Surrogate-model predictions

RbTbS₂(10-14)/RbTmO₂(10-14); ML-r²SCAN+rVV10; interface separation energy 0.68 J m-2
NdMg₂(111)/AlInAs₂(100) [zincblende (110)]; ML-r²SCAN+rVV10 (remark: this method failed a lab check: work of separation); interface separation energy 1.89 J m-2
CuMnAs(001)/WO₃(001); ML-r²SCAN+rVV10 (remark: this method failed a lab check: work of separation); interface separation energy 1.23 J m-2
FeB-type TiSi(210) with an Ag(111) overlayer; ML-r²SCAN+rVV10 (remark: this method has passed no lab check, and failed one on pairs that react); work of interfacial separation per unit area 1.99 J m-2
Pt(001) on LiYF4(101) (scheelite structure); ML-r²SCAN+rVV10 (remark: this method failed a lab check: a work of adhesion's change between two substrates); work of interfacial separation per unit area 0.54 J m-2
Cmcm Fe3Al2Si4(001) on Fm-3m DyH2(111); ML-r²SCAN+rVV10; interface separation energy 2.39 J m-2
Pt₂Si₃(0001)/TbN(100); ML-r²SCAN+rVV10 (remark: this method failed a lab check: work of separation); interface separation energy 2.17 J m-2
SrMoO₄(112)/Sr₂PdO₃(001); ML-r²SCAN+rVV10; interface separation energy 0.76 J m-2